Estimated by a model fitted to DFT

ML-estimated r²SCAN+rVV10 run on hexagonal Hf(10-11) on tetragonal CuAl2(211) finished: work of separation = 3.54 J/m²
ML-estimated r²SCAN+rVV10 run on cubic RuS2(100) on cubic LiBr(100) finished: work of separation = 0.72 J/m²
ML-estimated r²SCAN+rVV10 run on trigonal La2O3(01-11) on orthorhombic ZnGeN2(010) finished: work of separation = 1.44 J/m²
ML-estimated r²SCAN+rVV10 run on cubic ThN(111) on cubic TiIr3(110) finished: work of separation = 4.92 J/m²
ML-estimated r²SCAN+rVV10 run on rhombohedral ZnTiO3(0001) on rhombohedral Ga2O3(0001) finished: work of separation = 2.58 J/m²
ML-estimated r²SCAN+rVV10 run on R-3c Al2O3(0001) on Fm-3m PbTe(111) finished: work of separation = 0.93 J/m²
ML-estimated r²SCAN+rVV10 run on Pnnm Bi2O2S(021) on C2/m As2Te3(001) finished: work of separation = 0.43 J/m²
ML-estimated r²SCAN+rVV10 run on orthorhombic La2TiO5(001) on cubic ZnS(110) finished: work of separation = 1.28 J/m²
ML-estimated r²SCAN+rVV10 run on rhombohedral Ni3S2(01-12) on body-centered tetragonal In(001) finished: work of separation = 2.13 J/m²
ML-estimated r²SCAN+rVV10 run on pyrite-type PdSb2(110) on cubic CoSi2(110) finished: work of separation = 2.45 J/m²
ML-estimated r²SCAN+rVV10 run on Fm-3m Yb(111) on P21/c BaO2H2(001) (remark: this method failed a lab check: work of separation) finished: work of separation = 0.94 J/m²
ML-estimated r²SCAN+rVV10 run on Pnnm CrB4(001) on Cmce KO(111) (remark: this method failed a lab check: work of separation) finished: work of separation = 0.59 J/m²
ML-estimated r²SCAN+rVV10 run on trigonal AlPO4(10-10) on rhombohedral GaF3(01-12) finished: work of separation = 1.4 J/m²
ML-estimated r²SCAN+rVV10 run on trigonal ZrSe2(0001) on hexagonal ZnO(0001)A finished: work of separation = 1 J/m²
ML-estimated r²SCAN+rVV10 run on paraelectric BaAl2O4(0001) on cubic InAs(100) finished: work of separation = 1.12 J/m²
ML-estimated r²SCAN+rVV10 run on tetragonal Zr2Ni(110) on cubic ZrRu(111) finished: work of separation = 4.29 J/m²